Estimates only: a machine-learned model predicted what each named method would give, and no value below is a calculation or measurement. Some random noise has been added.

Turning to N at an interstitial site placed at the Lu (hcp)-on-Si(111) interface (remark: an idealized interface), the ML-estimated r2SCAN energy of segregation (dopant at the optimal interface site minus dopant in the semiconductor) amounts to about -1.99 eV.
If you need the bulk-to-interface segregation energy for interstitial C where Sr meets Ge(001) (remark: an idealized interface), ML-estimated r2SCAN gives about -3.0 eV.
The ML-estimated r2SCAN prediction for the minimum segregation energy (interface minus semiconductor interior, at the most favourable site) of an extra vanadium atom between lattice sites located at the Ge(111)/W boundary (remark: an idealized interface) is -3.4 eV.
In this work, the segregation energy (dopant energy at the best interface site minus that inside the semiconductor) for N occupying one Si site located at the Si(001)/Co boundary (remark: an idealized interface) at the ML-estimated r2SCAN level is -2.6 eV.
For substitutional Be on the Ge site placed at the TiGe2-on-Ge(111) interface (remark: an idealized interface), ML-estimated r2SCAN gives the bulk-to-interface transfer energy (dopant energy at the best interface site minus that in the semiconductor) as -0.6 eV.
When an interface between Nb3Ge (A15) and Si(001) containing a single Cl interstitial (remark: an idealized interface) is treated with ML-estimated r2SCAN, the interfacial segregation energy is -2.06 eV.
Property: segregation energy (negative when the best interface site is more stable than a site inside the semiconductor); system: the Pt interstitial at an interface site in the Ti/Si(001) stack (remark: an idealized interface); ML-estimated r2SCAN value: about -3.3 eV.
For the segregation energy (best interface site versus semiconductor bulk, negative values favour pile-up) for vanadium at an interstitial site at the buried interface of amorphous Ga0.9Al0.1O1.5-covered Si(001) (remark: an idealized interface; a learned potential made the glass), the ML-estimated r2SCAN value is about -0.1 eV.
According to ML-estimated r2SCAN, the segregation energy (negative when the best interface site is more stable than a site inside the semiconductor) for an extra Pt atom between lattice sites at the interface between Sr5Ge3 (relaxed from COD 8101451) and SiGe(001) (remark: an idealized interface) equals about -2.5 eV.
In the ML-estimated r2SCAN description of the Cl_i defect at the boundary between Ge(110) and a film of NiSi (remark: an idealized interface), the segregation energy (dopant energy at the best interface site minus that inside the semiconductor) is -2.4 eV.
Checked the ML-estimated r2SCAN best-site segregation energy for one S atom in an interstitial position at the Si(001) face beneath a layer of amorphous Al2Mg2O5 (remark: an idealized interface; a learned potential made the glass) and got about -1.7 eV.
For the N_Si substitutional defect at the interface of TiIr on Si(001) (remark: an idealized interface), the minimum segregation energy (interface minus semiconductor interior, at the most favourable site) expected from ML-estimated r2SCAN is -2.9 eV.
The ML-estimated r2SCAN value of the interface segregation energy for one Zn atom in an interstitial position at the Si(001) face beneath a layer of ZrVSi (remark: an idealized interface) is about -0.61 eV.
ML-estimated r2SCAN best-site segregation energy for the Nb_i defect at the interface of Si(001) with an overlayer of Li (remark: an idealized interface): -0.47 eV.
For reference, the ML-estimated r2SCAN segregation energy (negative when the best interface site is more stable than a site inside the semiconductor) for the ZrCu5/Si(111) heterointerface hosting an interstitial Mo atom (remark: an idealized interface) is -2.28 eV.
At the ML-estimated r2SCAN level, the segregation energy (final minus initial energy as the dopant leaves the semiconductor interior for the best interface site) for the VGe2/SiGe(110) heterointerface hosting one Sb atom in place of a host Si atom (remark: an idealized interface) is -1.41 eV.
Applied to the V3Ir (relaxed from COD 1523683)/Si(001) heterointerface hosting one B atom in an interstitial position (remark: an idealized interface), ML-estimated r2SCAN gives the minimum segregation energy (interface minus semiconductor interior, at the most favourable site) as -4.3 eV.
The ML-estimated r2SCAN interface segregation energy for interstitial Ag at the plane of contact between Au (fcc) and Si(001) (remark: an idealized interface) is about -2.3 eV.
